Estimated by a model fitted to DFT

At the ML-r2SCAN level, interstitial ruthenium (Ru_{i}) diffusion in hafnium oxide (No. 14) (monoclinic, charge state +2) shows a migration barrier of 3.8 eV. At the estimated HSE06 level, a pair made of magnesium on the silicon site and a chlorine interstitial in 4H-silicon carbide (No. 186) shows an E_b for Mg_{Si}^0 + Cl_{i}^+1 → (Mg_{Si}–Cl_{i})^+1 (energy cost of separating the pair) of 1.4 eV.